{"compound": "monoclinic CsSrTeSe6", "space_group": "Cc, No. 9", "method": "ML-DFT-HSE06", "estimated band gap [eV]": 1.04}
{"compound": "In0.1875Al0.75Ga0.0625N/In0.0625Al0.5625Ga0.375N on GaN(10−10)", "method": "ML-HSE06 + spin-orbit coupling", "remark": "this method failed a lab check", "CBO (In0.0625Al0.5625Ga0.375N − In0.1875Al0.75Ga0.0625N) [eV]": 0.16}